Surrogate-model predictions

NiSi (111) grown on hexagonal NbN (101̄0) by ML-estimated r2SCAN+rVV10 -> W_sep 2.5 J/m²
TlBr (100) grown on AgAlSe₂ (101) by ML-estimated r2SCAN+rVV10 -> W_sep 0.4 J/m²
HgIn (112̄0) grown on MgAu (100) by ML-estimated r2SCAN+rVV10 -> W_sep 1.6 J/m²
P-3m1 SrZn2As2(10-11) on P4/nmm BiOI(001) by ML-estimated r2SCAN+rVV10 -> W_sep 0.4 J/m²
P63/mmc Sr(10-10) on Pm-3m RuAl(110) by ML-estimated r2SCAN+rVV10 -> W_sep 2.2 J/m²
Cmc21 Ag2GeS3(100) on Pmc21 AlInN2(010) [wurtzite (10-10)] by ML-estimated r2SCAN+rVV10 -> W_sep 0.9 J/m²
Tl (0001)/ZnO (112̄0) (wurtzite structure) interface by ML-estimated r2SCAN+rVV10 (remark: this method failed a lab check: a work of adhesion's change between two substrates) -> W_sep 0.7 J/m²
Pnma SrHfO3(010) on I-4 InPS4(100) by ML-estimated r2SCAN+rVV10 -> W_sep 0.4 J/m²